Surrogate-model predictions

| Compound | Method | Interface separation energy [J/m^2] |
|---|---|---|
| CZTSe(100) [I-4] covered by Sr2ZnN2(001) [I4/mmm] | ML-estimated r²SCAN+rVV10 | 1.09 |